Learned estimates of DFT results for materials that may not exist

[ML-r2SCAN+rVV10] Ga3 K4 Se8 Y1 (No. 81): bulk modulus = 27.5 GPa
[ML-r2SCAN meta-GGA] Li1 Si1 Sn3 Sr4 (No. 166): bulk modulus = 34.0 GPa
[ML-r2SCAN meta-GGA] Sr3La3Zn7 (Cmce): bulk modulus = 36.3 GPa
[ML-r2SCAN+rVV10] O12 Ra1 Rb2 Si2 Te2 (No. 148): bulk modulus = 86 GPa
[ML-r2SCAN meta-GGA] Nb4C2AgGa (P-6m2): bulk modulus = 180 GPa
[ML-r2SCAN meta-GGA] Ca4 Mo3 Pt19 Si2 Zn18 (No. 38): bulk modulus = 152 GPa
[ML-r2SCAN+rVV10] BaAuNaSe3 (P21/m): bulk modulus = 33.7 GPa
[ML-r2SCAN meta-GGA] MgIn3Ga3 (R-3): bulk modulus = 46.5 GPa
[ML-r2SCAN meta-GGA] Au4 La3 Mg3 Pt4 Ti2 (No. 123): bulk modulus = 99 GPa
[ML-r2SCAN meta-GGA] Al1 Cu3 O6 Sc2 (No. 167): bulk modulus = 161 GPa
[ML-r2SCAN meta-GGA] V2CuNi2B2 (Cmcm): bulk modulus = 242 GPa
[ML-r2SCAN meta-GGA] Al2 Ge1 In2 Nb3 Zn1 (No. 129): bulk modulus = 123 GPa
[ML-r2SCAN+rVV10] Hf1 Sn15 Te16 (No. 166): bulk modulus = 43.4 GPa
[ML-r2SCAN meta-GGA] Mo1 O6 Y2 (No. 13): bulk modulus = 153 GPa
[ML-DFT (PBEsol)] SrPd5Si2 (Immm): bulk modulus = 132 GPa
[ML-r2SCAN meta-GGA] O12 Ti3 Y4 (No. 2): bulk modulus = 167 GPa
[ML-r2SCAN meta-GGA] Ni2 Si1 Zr2 (No. 136): bulk modulus = 164 GPa
[ML-r2SCAN+rVV10] O11 Si1 Sn5 Zn1 (No. 88): bulk modulus = 120 GPa
[ML-r2SCAN+rVV10] As2 Cd3 Mg1 S4 Y2 (No. 8): bulk modulus = 64 GPa
[ML-r2SCAN meta-GGA] Mg3Ti21V16Zn21Ga3 (Immm): bulk modulus = 109 GPa
[ML-r2SCAN+rVV10] Se3 Ti1 Tl2 (No. 11): bulk modulus = 31.2 GPa
[ML-r2SCAN meta-GGA] Be4 Ir4 Mg1 (No. 86): bulk modulus = 208 GPa
[ML-r2SCAN+U+rVV10] O6 Sc1 Sn3 (No. 17): bulk modulus = 98 GPa
[ML-r2SCAN meta-GGA] Lu1 Pd2 Sb2 Zr1 (No. 115): bulk modulus = 113 GPa